Task: estimate the ML-hybrid DFT (HSE06) result for N incorporated on the S sublattice in ordered Mg₀.₈Cd₀.₂S (space group I-4m2) (remark: further charges may be stable).
Answer: (0/1-) thermodynamic transition level above the valence band edge 1.1 eV

Q: What does ML-DFT (r2SCAN) give for AlGa₂Au₄Y (space group R-3m)?
A: The compression modulus is 105 GPa.

Q: What does ML-DFT (r2SCAN) give for lithium erbium tetraphosphate (space group C2/c)?
A: The compression modulus is 61 GPa.

Task: estimate the ML-hybrid DFT (HSE06) result for U₃HgRb₄O₁₂ (space group Im-3m).
Answer: predicted band-gap energy 3.5 eV

Task: estimate the ML-DFT (r2SCAN) result for Zr in Ru at 800 K.
Answer: grain boundary segregation free energy -0.6 eV

Task: estimate the ML-DFT (r2SCAN) result for a dilute Ge solute in Pd (space group Fm-3m).
Answer: enthalpy of dissolution of the solute from its elemental form -1.4 eV

Q: What does ML-HSE06+SOC give for the In₀.₁₈₇₅Al₀.₁₂₅Ga₀.₆₈₇₅As/ZnTe interface on a (001) In₀.₆₈₇₅Al₀.₃₁₂₅P substrate (remark: this method failed a lab check)?
A: The conduction band discontinuity ΔEc (positive if higher in the second layer) is 0.9 eV.

Task: estimate the ML-r²SCAN+rVV10 with HSE06 band edges result for Pnma LaLuO3(100) on R-3c Al2O3(01-12), fit 2.
Answer: valence band discontinuity ΔEv (positive if higher in the film) 0.5 eV